Estimates for ideal, clean interfaces

rhombohedral As(0001)/orthorhombic FeAl6(111); estimated r2SCAN+rVV10; work of interfacial separation: 0.9 J/m²